According to ML-DFT-r2SCAN, a (011) slab of Ca₈Ge₇O₂₄Si (No. 2) has a surface energy of 1.2 J/m².
According to an ML model of a dielectric-dependent hybrid + SOC, a β-Al₀.₇₅In₀.₂₅GaO₃/β-Al₀.₅In₀.₂₅Ga₁.₂₅O₃ heterostructure, (010) orientation, at the in-plane lattice constant of β-Al₀.₅In₀.₂₅Ga₁.₂₅O₃ (remark: this method failed a lab check) has an electron barrier from the first layer into the second of -0.3 eV.
According to ML-DFT-HSE06, a missing Sb atom in CdIO₂Sb (No. 11) (remark: further charges may be stable) has a transition level above valence band (0/-1) of 0.7 eV.
At the ML-r2SCAN+U level, CaFe₂S₄ (No. 63) (at 300 K) shows an isotopically pure lattice thermal conductivity of 1.9 W/(m K).
According to ML-r2SCAN+U, BiCaCr₂O₈ (No. 22) has a bulk modulus of 99 GPa.
According to ML-DFT-r2SCAN, a solid solution of lead in rhodium at a temperature of 650 K has a free energy of segregation to grain boundaries of -0.9 eV.
At the ML-r2SCAN with HSE06 band edges level, the Ta₂Co/AlN(101̄0) interface (remark: this method failed a lab check) shows an electron barrier of 2.6 eV.
According to an ML model of a dielectric-dependent hybrid + SOC, β-Al0.75In0.5Ga0.75O3/β-Al1.5In0.25Ga0.25O3 on β-Ga2O3(001) (remark: this method failed a lab check) has a hole barrier from the first layer into the second of 0.4 eV.
At the ML-r2SCAN+rVV10 level, a (123̄) slab of In₂S₈Zn₅ (No. 3) shows an ionization potential of 6.3 eV.
According to ML-r2SCAN with HSE06 band edges, N on the Ga site in Ca₃GaN₃ (No. 63) (in the growth that favours it most) (remark: further charges may be stable) has a formation energy with Fermi level in mid gap of 2.5 eV.
According to ML-DFT-r2SCAN, La₂Mg₇ (No. 155) has an estimated band gap of 0.0 eV.
According to ML-r2SCAN+rVV10 with HSE06 band edges, an O-on-Cl substitution in actinium chloride (No. 176) (remark: further charges may be stable) has a transition level above valence band (0/-1) of 1.8 eV.
According to ML-DFT-HSE06, melt-quenched amorphous germanium-antimony-selenium (12 at.% Ge, 11 at.% Sb and 77 at.% Se) (remark: a learned potential made the glass) has an estimated gap without tail states of 2.0 eV.
At the ML-DFT-r2SCAN level, Cs2Na5F (P-3m1) shows a bulk modulus of 8 GPa.
At the ML-DFT-HSE06 level, Ba₂CoO₆Sb (No. 225) shows an estimated band gap of 2.4 eV.
According to ML-DFT-r2SCAN, a dilute Sc impurity in body-centered cubic niobium has a heat of solution from its element of 0.6 eV.